Read every value below as a machine-learned estimate of what the stated method would give, not as a calculation or measurement. Some random noise has been added.

Result for a layer of Ni(001) on a substrate of rock salt-type MgO(001) with 8.8e14 atoms/cm² of N sandwiched between them (remark: this method failed a lab check: a work of adhesion's change between two substrates), surrogate r2SCAN+rVV10 level, work of separation: about 0.69 J/m².
In surrogate HSE06, the binding energy (cost of moving the two defects far apart, all species neutral) associated with the first-neighbour pair formed by the P_As substitutional defect and one Ag atom in an interstitial position in zinc-blende GaAs is about 0.5 eV.
Here the interfacial work of separation for the W(110)/rock salt-type NbN(110) junction incorporating 0.42 ML of Al (remark: this method has passed no lab check, and failed one on pairs that react) is given by surrogate r2SCAN+rVV10 as 4.1 J/m2.
Here the work of separation for rock salt-type HfC(001) coated with TiN(001), with N at 7.0 atoms per nm² at the boundary (remark: not checked against measurements) is given by surrogate r2SCAN as 1.76 J/m2.
Within surrogate HSE06, the neutral-state binding energy for Si containing interstitial N and Cu at an interstitial site as nearest neighbours comes to about 2.0 eV.
System: the vanadium-on-Ge substitution paired with a single Pt interstitial at nearest-neighbour distance in Ge; functional: surrogate HSE06; pair binding strength (energy by which the neutral pair lies below its separate neutral constituents): 1.10 eV.
When a vacancy decorated with four N on adjacent substitutional sites in Ge (Fd-3m) with interstitial Nb attached is treated with surrogate HSE06, the attachment energy (one extra neutral interstitial joining a neutral cluster, positive if bound) is 2.93 eV.
